hexagonal Au1 Ga3 Zr5 (space group P63/mcm)
functional: ML-r²SCAN
free-carrier plasma energy without interband screening: 2.8 eV